Be35IrO36 (P3m1) / ML-r²SCAN / estimated direct band gap: 1.33 eV
AgSbSCl2 (Cmcm, no. 63) / ML-HSE / estimated direct band gap: 2.12 eV
Cr2ScBa3CsSe8 (Cmmm, no. 65) / ML-r²SCAN / estimated direct band gap: 0.70 eV
CaFeV(PO4)2F2 (P1) / ML-HSE / estimated direct band gap: 2.67 eV
C16H16N2OS (P-1) / ML-r2SCAN+rVV10 / estimated direct band gap: 2.77 eV
Be4Ba8SbN7 (I-4, no. 82) / ML-r²SCAN / estimated direct band gap: 1.09 eV
ZnCo3Te4 (P-43m) / ML-r²SCAN / estimated direct band gap: 0.69 eV
W3Sb2O12 (P6_3, no. 173) / ML-r2SCANh / estimated direct band gap: 3.90 eV
BaSr2UIn4I8Br6 (P3m1) / ML-r2SCAN+rVV10 / estimated direct band gap: 0.82 eV
InSe3BrO2F4 (Cmc2_1, no. 36) / ML-HSE / estimated direct band gap: 3.26 eV
Cu2CaF8 (C2/m, no. 12) / ML-r2SCAN+rVV10 / estimated direct band gap: 1.40 eV
Rb3B6O10I (R3m, no. 160) / ML-HSE / estimated direct band gap: 5.87 eV